Output of a DFT surrogate for possibly hypothetical materials:

1. CrTi (space group Pnma, #62): ML-HSE06 formation energy 0.02 eV per atom